Estimated by a model fitted to DFT

When Nb3Au(100) deposited on manganese arsenide (10-10) is calculated with ML-r²SCAN+rVV10, the work of separation is 2.8 J/m².
We ran ML-r²SCAN+rVV10 on silver(110) deposited on La2BiO2(103) and found that its work of separation is 1.1 J/m².
When LaZn(110) deposited on Nb3Pt(110) is calculated with ML-r²SCAN+rVV10, the work of separation is 3.4 J/m².
When Hf5Te4(100) deposited on sodium bromide (110) is calculated with ML-r²SCAN+rVV10 (remark: this method failed a lab check: work of separation), the work of separation is 0.3 J/m².